{"compound": "monoclinic Cu2MgSnTeSe3", "space_group": "Cm, no. 8", "method": "ML-r2SCAN", "modulus of rigidity [GPa]": 21.6}
{"compound": "VIr2O6", "space_group": "I41md", "system": "(100) surface", "method": "ML-r2SCAN", "vacuum work function [eV]": 5.83}
{"compound": "hexagonal AgNbO2", "space_group": "P63/mmc, no. 194", "method": "ML-r2SCAN", "mean linear CTE at room temperature [ppm/K]": 5.5}
{"compound": "a-GeAsTeSe (atomic ratio Ge:As:Te:Se = 35:35:23:7)", "method": "an ML model of a learned potential", "mass density [g/cc]": 5.01}